Formula & Symmetry & System & Method & Remark & Result \\
\hline
trigonal CaCd$_{2}$Sb$_{2}$ (0001) on monoclinic MgGeO$_{3}$ (110) & - & - & ML-r2SCAN+rVV10 with HSE06 band edges & - & valence offset (film less substrate) 4.37 eV \\
melt-quenched amorphous (SrO)$_{0.478}$(ZnO)$_{0.435}$(B$_{2}$O$_{3}$)$_{0.087}$ & - & - & ML-r2SCAN with HSE06's shift & a learned potential made the glass; this method failed a lab check & predicted Tauc gap 3.45 eV \\
BaPbO$_{2}$ & #15 & - & ML-PBEsol & - & bulk modulus 42.7 GPa \\
bcc Na (110)/monoclinic TaSb$_{2}$ (20$\bar{1}$) junction & - & - & ML-r2SCAN+rVV10 & this method failed a lab check & work of separation 1.29 J/m² \\
Sm$_{5}$Ir$_{2}$ & #15 & - & ML-PBEsol & - & shear modulus 21.8 GPa \\
amorphous SiO2/HfO2 with an oxide layer of 75% Nd and 25% Zr & - & - & ML-r2SCAN & a learned potential made the glass; this method failed a lab check; the HfO2 is largely crystalline & threshold shift -0.464 V \\
Sc$_{2}$Pd & #227 & - & ML-r2SCAN+rVV10 & - & predicted band gap 0.00 eV \\
largely disordered La3Ir on amorphous ZrO2 & - & - & ML-r2SCAN & a learned potential made the glass; this method failed a lab check & effective work function 3.53 eV \\
CsBPO$_{4}$F & #198 & - & ML-HSEsol & - & predicted band gap 8.09 eV \\
Lu$_{3}$Mg & #194 & (20$\bar{2}$1) face & ML-r2SCAN & - & surface energy 1.11 J/m² \\
V$_{4}$W$_{3}$Rh & #47 & (001) face & ML-r2SCAN & - & surface energy 2.94 J/m² \\
Ca$_{3}$UVS$_{6}$ & #167 & - & ML-HSE06 & - & predicted band gap 1.79 eV \\